Surrogate-model predictions (not first-principles results).

Crystal, Space group, Method, "Optical dielectric constant (imaginary part, 633 nm)"
CaGePt₃, No. 99, ML-r²SCAN, 25.7
Al₃Pd₅, No. 65, ML-r²SCAN, 15.4
MoAlP2, P63/mmc, ML-r²SCAN, 11.4
Ni4Ge8Rh3Se12, R3m, ML-r2SCAN+rVV10, 20.9
Co₂InY₂, No. 127, ML-r²SCAN, 21.2
Cr₄PdRh, No. 216, ML-r²SCAN, 30.5
MnPt₂Si, No. 62, ML-r²SCAN, 19.9
AgAl₂Co, No. 123, ML-r²SCAN, 14.5
In₂NbPt₂SnSr₃, No. 38, ML-r²SCAN, 18.4
CaCu5Au2, Immm, ML-r²SCAN, 11.7
PS₂TeTi₄, No. 187, ML-r²SCAN, 15.9
V₂W₃, No. 139, ML-r²SCAN, 26.0
Mg₃Pt₃Sc₂, No. 160, ML-r²SCAN, 14.8
Al₁₂HoNi₃Y₂, No. 6, ML-r²SCAN, 28.6
Al₃BaGa₃La₂Ru₂V, No. 99, ML-r²SCAN, 20.6
Au₂InSi₈, No. 12, ML-r²SCAN, 17.4
Sr6Mg20In6Ag3Au15, Cmc21, ML-r²SCAN, 11.8
FePdGe2, P21/m, ML-r²SCAN, 23.1
Ga₂PdScZn, No. 10, ML-r²SCAN, 18.2
O₈Sb₃Sr₆V₃, No. 107, ML-r2SCAN+rVV10, 2.1
InP₂S₃Y₆, No. 12, ML-r²SCAN, 7.1
Au₂BiCaPo, No. 11, ML-r2SCAN+rVV10, 18.5
La8In14Te8Ir7Pt, P21/m, ML-r²SCAN, 13.8
B₆Hf₃Ti₂, No. 65, ML-r²SCAN, 15.7